Estimates for ideal, clean interfaces

Compound, Functional, Remark, Ideal work of separation [J m⁻²]
Pm-3m BaNbO3(111) on Pca21 HfO2(210), ML-r2SCAN+rVV10, this method failed a lab check: work of separation, 2.13
body-centered cubic Ta (111)/Cu3Au-type NbIr₃ (111), ML-r2SCAN+rVV10, -, 4.87
trigonal TiSe₂ (0001)/cubic CsF (100), ML-r2SCAN+rVV10, this method failed a lab check: work of separation, 0.24
tetragonal MnO₂ (101)/corundum-type Mg₄Nb₂O₉ (0001), ML-r2SCAN+rVV10, -, 1.2
γ-Ni (100)/cubic LaSb (100), ML-r2SCAN+rVV10, -, 2.39
P63/mmc Co(10-11) on Pm-3n Nb3Sn(111), ML-r2SCAN+rVV10, -, 3.84
Fm-3m La(111) on P4/mmm CuAu(101), ML-r2SCAN+rVV10, -, 2.76
P-6m2 WN(10-10) on I4/mcm TlInTe2(100), ML-r2SCAN+rVV10, this method failed a lab check: work of separation, 0.41